Neural-network predictions (not first-principles results).

When non-crystalline (B2O3)0.232(SnO2)0.435(In2O3)0.217(ZrO2)0.116 is calculated with ML-r2SCAN+rVV10 (remark: a learned potential made the glass), the Young's modulus of elasticity is 103 GPa. When non-crystalline Ge31Te52Se17 is calculated with ML-r2SCAN+rVV10 (remark: a learned potential made the glass), the Young's modulus of elasticity is 20.1 GPa. When non-crystalline (In2O3)0.439(GeO2)0.302(WO3)0.259 is calculated with ML-r2SCAN+rVV10 (remark: a learned potential made the glass), the Young's modulus of elasticity is 84 GPa. When a-Co58Nb17B25 is calculated with ML-r2SCAN (remark: a learned potential made the glass; the modulus is about 15% above a fully relaxed glass's), the Young's modulus of elasticity is 199 GPa. When amorphous Se79Zr21 oxynitride with 50% N is calculated with ML-r2SCAN+rVV10 (remark: a learned potential made the glass), the Young's modulus of elasticity is 48.1 GPa. When non-crystalline (SiO2)0.619(Al2O3)0.19(SrO)0.19 is calculated with ML-r2SCAN+rVV10 (remark: a learned potential made the glass), the Young's modulus of elasticity is 74 GPa. We ran ML-r2SCAN on non-crystalline Sc22Nb14B64 (remark: a learned potential made the glass; the modulus is about 15% above a fully relaxed glass's) and found that its Young's modulus of elasticity is 219 GPa. We ran ML-r2SCAN+rVV10 on non-crystalline (La2O3)0.495(B2O3)0.306(HfO2)0.198 (remark: a learned potential made the glass) and found that its Young's modulus of elasticity is 80 GPa. We ran ML-r2SCAN+rVV10 on amorphous Fe88Mo12 oxide (remark: a learned potential made the glass) and found that its Young's modulus of elasticity is 90 GPa. We ran ML-r2SCAN+rVV10 on amorphous As22Zr14Si15Ag49 (remark: a learned potential made the glass) and found that its Young's modulus of elasticity is 64 GPa. We ran ML-r2SCAN on a-Mo63Zr29Hf8 (remark: a learned potential made the glass; the modulus is about 15% above a fully relaxed glass's) and found that its Young's modulus of elasticity is 106 GPa. We ran ML-r2SCAN+rVV10 on non-crystalline W21Ga14Te65 (remark: a learned potential made the glass) and found that its Young's modulus of elasticity is 30.4 GPa.